Machine-learning estimates, not calculations

| compound | theory | remark | ideal work of separation [J/m2] |
|---|---|---|---|
| P63/mmc Os(0001) on R-3m Pt2Te3(0001) | ML-predicted r²SCAN+rVV10 | - | 1.8 |
| TlInSe2(110) with a Ce2N2Se(01-11) overlayer | ML-predicted r²SCAN+rVV10 | - | 0.69 |
| ilmenite-type CaSnO3(0001) with a Ru(10-11) overlayer | ML-predicted r²SCAN+rVV10 | this method failed a lab check: work of separation | 1.04 |
| Ca2SiO4(010) with a Nb(110) overlayer | ML-predicted r²SCAN+rVV10 | this method failed a lab check: work of separation | 1.16 |
| Fm-3m PmPo(100) on C2/c Y2SiO5(10-1) | ML-predicted r²SCAN+rVV10 | this method failed a lab check: work of separation | 1.09 |
| I4/mmm Sr4As2O(001) on Fm-3m SrCl2(110) | ML-predicted r²SCAN+rVV10 | - | 0.76 |
| TaSi2(10-11) with a Nb4AlC3(0001) overlayer | ML-predicted r²SCAN+rVV10 | - | 4.08 |
| P4/nmm ZrSiSe(001) on I4/mmm Sr4P2O(001) | ML-predicted r²SCAN+rVV10 | this method failed a lab check: work of separation | 0.56 |
| InS(010) with a CuSe2(001) overlayer | ML-predicted r²SCAN+rVV10 | this method failed a lab check: work of separation | 0.61 |
| Os(0001)/Ga2O3(010) (β-gallia structure) interface | ML-predicted r²SCAN+rVV10 | this method failed a lab check: a work of adhesion's change between two substrates | 2.17 |
| Hf(10-11) with a LaMg(110) overlayer | ML-predicted r²SCAN+rVV10 | - | 2.4 |
| ilmenite-type CaSnO3(0001) with a Fe4N(111) overlayer | ML-predicted r²SCAN+rVV10 | this method failed a lab check: work of separation | 1.28 |
| Mg(0001)/Ru-terminated RuSi(111) (caesium chloride type) interface | ML-predicted r²SCAN+rVV10 | this method has passed no lab check, and failed one on pairs that react | 2.72 |
| In(110) with a HoTe(100) overlayer | ML-predicted r²SCAN+rVV10 | - | 0.92 |
| NiAl(110) on V-ended V3Si(111) (A15 structure) | ML-predicted r²SCAN+rVV10 | this method has passed no lab check, and failed one on pairs that react | 3.59 |
| Pm-3m YPd3(111) on Pm-3m TmTl(110) | ML-predicted r²SCAN+rVV10 | - | 2.68 |